Surrogate-model predictions

R-3m RbDyO2(0001) on Pnma SrHfO3(010); ML-estimated r2SCAN+rVV10; work of separation per unit area 0.4 J/m²
I4/mmm Y2BiO2(103) on Pnnm CuSe2(010); ML-estimated r2SCAN+rVV10; work of separation per unit area 0.8 J/m²
iron palladium (001)/Bi$_{2}$Se$_{3}$O$_{10}$ (110) interface; ML-estimated r2SCAN+rVV10 (remark: this method failed a lab check: work of separation); work of separation per unit area 3 J/m²
vanadium diboride (10$\bar{1}$2)/CuBSe$_{2}$ (110) interface; ML-estimated r2SCAN+rVV10 (remark: this method failed a lab check: work of separation); work of separation per unit area 2 J/m²
calcium hydride (011)/arsenic telluride (001) interface; ML-estimated r2SCAN+rVV10; work of separation per unit area 0.6 J/m²
I41/a SrMoO4(001) on R-3m NaYS2(10-14); ML-estimated r2SCAN+rVV10; work of separation per unit area 0.9 J/m²
cobalt monosilicide (100)/PrMg$_{2}$ (111) interface; ML-estimated r2SCAN+rVV10; work of separation per unit area 2.9 J/m²
film of chromium (110) on MoN-terminated molybdenum mononitride (11$\bar{2}$0); ML-estimated r2SCAN+rVV10 (remark: this method has passed no lab check, and failed one on pairs that react); interface separation energy 4 J/m²
Nb$_{3}$B$_{4}$ (001)/InGaSb$_{2}$ (001) [zincblende (100)] interface; ML-estimated r2SCAN+rVV10 (remark: this method failed a lab check: work of separation); work of separation per unit area 2.7 J/m²
Nb$_{6}$C$_{5}$ (110)/iron (111) interface; ML-estimated r2SCAN+rVV10; work of separation per unit area 4.3 J/m²
cubic zinc sulfide (110)/CaCd$_{2}$As$_{2}$ (0001) interface; ML-estimated r2SCAN+rVV10; work of separation per unit area 0.6 J/m²
tantalum disulfide (0001)/Pt$_{3}$Ge (101) interface; ML-estimated r2SCAN+rVV10; work of separation per unit area 1.7 J/m²
germanium difluoride (101)/beryllium silicon nitride (010) interface; ML-estimated r2SCAN+rVV10; work of separation per unit area 1.3 J/m²
PaIr$_{3}$ (100)/cubic germanium telluride (110) interface; ML-estimated r2SCAN+rVV10 (remark: this method failed a lab check: work of separation); work of separation per unit area 3.2 J/m²
PdCoO$_{2}$ (01$\bar{1}$2)/zinc rhodium oxide (110) interface; ML-estimated r2SCAN+rVV10 (remark: this method failed a lab check: work of separation); work of separation per unit area 1.8 J/m²
PrCd (111)/CoSn (20$\bar{2}$1) interface; ML-estimated r2SCAN+rVV10; work of separation per unit area 2.4 J/m²
HfMo$_{2}$ (100)/nickel germanide (001) interface; ML-estimated r2SCAN+rVV10; work of separation per unit area 4.6 J/m²
Pd$_{7}$Se$_{4}$ (100)/Ir$_{3}$Si (001) interface; ML-estimated r2SCAN+rVV10; work of separation per unit area 3.2 J/m²
Fm-3m TmN(100) on Cmc21 Al4CO4(010); ML-estimated r2SCAN+rVV10; work of separation per unit area 0.6 J/m²
Pnma SrNbO3(010) on Fm-3m ThSe(100); ML-estimated r2SCAN+rVV10; work of separation per unit area 2.3 J/m²
tantalum(V) nitride (110)/zinc hexafluorostannate (01$\bar{1}$2) interface; ML-estimated r2SCAN+rVV10; work of separation per unit area 0.9 J/m²
VIr$_{3}$ (100)/HfW$_{2}$ (100) interface; ML-estimated r2SCAN+rVV10; work of separation per unit area 6.2 J/m²
strontium nitride bromide (0001)/zirconium silicate (100) interface; ML-estimated r2SCAN+rVV10; work of separation per unit area 0.3 J/m²
potassium (110)/AlTi$_{4}$N$_{3}$ (0001) interface; ML-estimated r2SCAN+rVV10; work of separation per unit area 1.1 J/m²